ML estimates for possibly hypothetical materials

(100)-oriented tetragonal BaFe8O24Sr11 surface (No. 99)
functional: ML-r2SCAN+U
ionization potential (IP): 4.03 eV

(101)-oriented monoclinic Fe2MgO4 surface (No. 11)
functional: ML-DFT (r2SCAN)
ionization potential (IP): 5.38 eV

(110)-oriented tetragonal FO2Ta surface (No. 85)
functional: ML-r2SCAN+rVV10
ionization potential (IP): 8.85 eV

(011)-oriented monoclinic MgO4W surface (No. 13)
functional: ML-DFT (r2SCAN)
ionization potential (IP): 6.88 eV

(113)-oriented orthorhombic Ag3As2La2RbSe8 surface (No. 38)
functional: ML-DFT (r2SCAN)
ionization potential (IP): 4.80 eV

(010)-oriented monoclinic CuHf4O12Rb4Y3 surface (No. 9)
functional: ML-DFT (r2SCAN)
ionization potential (IP): 2.11 eV

Na3CuO2F2 (Immm), (105) surface
functional: ML-r2SCAN+rVV10
ionization potential (IP): 4.62 eV

(001)-oriented orthorhombic KO4ScTi surface (No. 62)
functional: ML-DFT (r2SCAN)
ionization potential (IP): 5.87 eV

RbS2AtO8 (C2/m), (021) surface
functional: ML-DFT (r2SCAN)
ionization potential (IP): 7.33 eV

(110)-oriented orthorhombic AgGaO4Zn2 surface (No. 31)
functional: ML-DFT (r2SCAN)
ionization potential (IP): 5.88 eV

(0001)-oriented trigonal Ge4Mg15P8Zn5 surface (No. 157)
functional: ML-DFT (r2SCAN)
ionization potential (IP): 3.75 eV

(110)-oriented orthorhombic Cs4I2Te surface (No. 65)
functional: ML-DFT (r2SCAN)
ionization potential (IP): 3.22 eV

(100)-oriented monoclinic Bi5CuS8 surface (No. 5)
functional: ML-r2SCAN+D4
ionization potential (IP): 4.79 eV

(100)-oriented monoclinic HgO6ScSe2 surface (No. 14)
functional: ML-DFT (r2SCAN)
ionization potential (IP): 6.75 eV

(0001)-oriented rhombohedral CaCs2Ge2O6 surface (No. 166)
functional: ML-DFT (r2SCAN)
ionization potential (IP): 4.04 eV

RbAlZnTe3 (Cmcm), (010) surface
functional: ML-r2SCAN+rVV10
ionization potential (IP): 2.83 eV

(11-20)-oriented rhombohedral Ag3HO3Si surface (No. 161)
functional: ML-DFT (r2SCAN)
ionization potential (IP): 5.47 eV

(001)-oriented monoclinic Li3Ni2O6Os surface (No. 12)
functional: ML-r2SCAN+U
ionization potential (IP): 3.10 eV

(112)-oriented triclinic Mg2O12Ti5 surface (No. 2)
functional: ML-DFT (r2SCAN)
ionization potential (IP): 7.47 eV

(010)-oriented orthorhombic O5Sr2W surface (No. 63)
functional: ML-DFT (r2SCAN)
ionization potential (IP): 5.38 eV

(110)-oriented orthorhombic Cu2HfMnS4 surface (No. 31)
functional: ML-r2SCAN+rVV10
ionization potential (IP): 5.52 eV

(100)-oriented monoclinic F5LiSn surface (No. 15)
functional: ML-DFT (r2SCAN)
ionization potential (IP): 10.11 eV

(110)-oriented tetragonal CoO6Sb2 surface (No. 136)
functional: ML-DFT (r2SCAN)
ionization potential (IP): 6.20 eV

(10-1)-oriented monoclinic Ni5O6Zn surface (No. 12)
functional: ML-DFT (r2SCAN)
ionization potential (IP): 4.80 eV

(100)-oriented cubic As3Ca3Y surface (No. 198)
functional: ML-DFT (r2SCAN)
ionization potential (IP): 3.93 eV

LaPa2BS4O4 (P21), (10-1) surface
functional: ML-DFT (r2SCAN)
ionization potential (IP): 6.14 eV

(110)-oriented tetragonal AuRbSrTe surface (No. 123)
functional: ML-r2SCAN+rVV10
ionization potential (IP): 4.10 eV

(100)-oriented monoclinic C16H16N2 surface (No. 14)
functional: ML-DFT (r2SCAN)
ionization potential (IP): 4.89 eV

(130)-oriented orthorhombic B2KNbO6 surface (No. 36)
functional: ML-DFT (r2SCAN)
ionization potential (IP): 6.23 eV

Mg4TeSe3 (Pmn21), (100) surface
functional: ML-DFT (r2SCAN)
ionization potential (IP): 6.34 eV

(10-1)-oriented monoclinic As2Cs3Ga surface (No. 14)
functional: ML-r2SCAN+rVV10
ionization potential (IP): 2.03 eV

(100)-oriented cubic Be3CdSe4 surface (No. 215)
functional: ML-DFT (r2SCAN)
ionization potential (IP): 5.91 eV